Values estimated by a neural network for possibly hypothetical materials (not calculations)

We ran ML-HSE06 + spin-orbit coupling on the junction between Al<sub>0.75</sub>Ga<sub>0.25</sub>N and Mg<sub>0.0625</sub>Cd<sub>0.0625</sub>Zn<sub>0.875</sub>O, coherently strained to (10−10)-oriented GaN (remark: this method failed a lab check) and found that its VBO (Al<sub>0.75</sub>Ga<sub>0.25</sub>N − Mg<sub>0.0625</sub>Cd<sub>0.0625</sub>Zn<sub>0.875</sub>O) is -0.45 eV.

When the junction between β-Al<sub>1.25</sub>In<sub>0.25</sub>Ga<sub>0.5</sub>O<sub>3</sub> and β-Al<sub>1.25</sub>In<sub>0.5</sub>Ga<sub>0.25</sub>O<sub>3</sub>, coherently strained to (010)-oriented β-Ga<sub>2</sub>O<sub>3</sub> is calculated with an ML model of a dielectric-dependent hybrid + spin-orbit coupling (remark: this method failed a lab check), the CBO (β-Al<sub>1.25</sub>In<sub>0.5</sub>Ga<sub>0.25</sub>O<sub>3</sub> − β-Al<sub>1.25</sub>In<sub>0.25</sub>Ga<sub>0.5</sub>O<sub>3</sub>) is -0.35 eV.

We ran ML-r²SCAN+rVV10 with HSE06 band edges on a Sn (100) [I4<sub>1</sub>/amd]/Ga<sub>2</sub>AsP (100) [P-4m2] [zincblende (110)] Schottky contact (remark: this method failed a lab check) and found that its E<sub>c</sub> − E<sub>F</sub> at the interface is 1.20 eV.

We ran ML-r²SCAN+rVV10 on F-43m NiMnSb(110) on P6/mmm HfB2(10-11), fit 3 (remark: this method failed a lab check) and found that its separation work is 2.86 J/m².